Neural-network predictions for materials that may not exist.

monoclinic BaZrTi2O7 (#5), Ba–Zr antisite pair, charge: 0
functional: ML-r²SCAN
defect formation energy E_form of a closely spaced antisite pair: 2.9 eV

orthorhombic CoRu5Ir6 (#71), Co–Ru antisite pair, charge: 0
functional: ML-r²SCAN
defect formation energy E_form of a closely spaced antisite pair: -0.2 eV

orthorhombic Ga4Ni4BiSb3 (#38), Bi–Ga antisite pair, charge: 0
functional: ML-r²SCAN
defect formation energy E_form of a closely spaced antisite pair: 0.4 eV

orthorhombic CaP2 (#33), Ca–P antisite pair, charge: 0
functional: ML-r²SCAN
defect formation energy E_form of a closely spaced antisite pair: 3.2 eV

triclinic CrVMoO7 (#2), Mo–V antisite pair, charge: 0
functional: ML-r²SCAN+U
defect formation energy E_form of a closely spaced antisite pair: 0.6 eV

rhombohedral TiFe6Ge4 (#166), Fe–Ge antisite pair, charge: 0
functional: ML-r²SCAN
defect formation energy E_form of a closely spaced antisite pair: 1.9 eV

Ti2SiN4 (P21/c), Ti and Si on each other's sites, charge: 0
functional: ML-r²SCAN
defect formation energy E_form of a closely spaced antisite pair: 1.0 eV

hexagonal Ti2Be3Zn (#194), Be–Ti antisite pair, charge: 0
functional: ML-r²SCAN
defect formation energy E_form of a closely spaced antisite pair: 2.0 eV

chalcopyrite In0.5Ga0.5As, As–Ga antisite pair, charge: 0
functional: ML-r²SCAN
defect formation energy E_form of a closely spaced antisite pair: 2.4 eV

cubic Zr2TiW3S9 (#217), W–Ti antisite pair, charge: 0
functional: ML-r²SCAN
defect formation energy E_form of a closely spaced antisite pair: 0.7 eV

WTe5 (P6322), Te and W on each other's sites, charge: 0
functional: ML-r²SCAN
defect formation energy E_form of a closely spaced antisite pair: 2.9 eV

orthorhombic Mg2VO4Cl (#57), V–Mg antisite pair, charge: 0
functional: ML-r²SCAN
defect formation energy E_form of a closely spaced antisite pair: 3.0 eV